Surrogate-model predictions

We ran estimated HSE06 on Y migration by the vacancy mechanism in TiO2 (space group I41/amd) (anatase, on Ti's site, paired with a vacancy of Ti, charge -5) and found that its migration barrier is 2.34 eV. When the Se–vacancy pair moving on the F sublattice in fluorite-type CaF₂ (space group Fm3̄m) (net charge 0) is calculated with surrogate r²SCAN, the migration barrier is 1.9 eV. When the Sn–vacancy pair moving on the Ga sublattice in zincblende GaSb (space group F4̄3m) (net charge 0) is calculated with ML-predicted HSE06, the migration barrier is 1.74 eV. We ran ML-estimated r²SCAN on Si diffusing interstitially in diamond-cubic Ge (space group Fd3̄m) (net charge 0) and found that its migration barrier is 0.64 eV. When Br diffusing interstitially in monoclinic HfO₂ (space group P2₁/c) (triply positive) is calculated with ML-r²SCAN, the migration barrier is 2.39 eV. We ran ML-predicted r²SCAN on Pt diffusing interstitially in α-quartz GeO₂ (space group P3₁21) (singly positive) and found that its migration barrier is 0.75 eV. When the Ga–vacancy pair moving on the Be sublattice in wurtzite BeO (space group P6₃mc) (singly negative) is calculated with estimated r²SCAN, the migration barrier is 1.98 eV. We ran ML-estimated r²SCAN on the Ge–vacancy pair moving on the Cd sublattice in zincblende CdTe (space group F4̄3m) (doubly negative) and found that its migration barrier is 1.61 eV. We ran ML-estimated HSE06 on Ta diffusing interstitially in zincblende BAs (space group F4̄3m) (net charge 0) and found that its migration barrier is 2.62 eV. We ran ML-estimated r²SCAN on Ru diffusing interstitially in zincblende InP (space group F4̄3m) (net charge 0) and found that its migration barrier is 0.98 eV. We ran estimated r²SCAN on As migration by the vacancy mechanism in GaP (space group F-43m) (zinc-blende, on Ga's site, paired with a vacancy of Ga, charge -1) and found that its migration barrier is 2.53 eV. We ran surrogate r²SCAN on the Ba–vacancy pair moving on the C sublattice in 4H-SiC (space group P6₃mc) (net charge -4) and found that its migration barrier is 4.62 eV.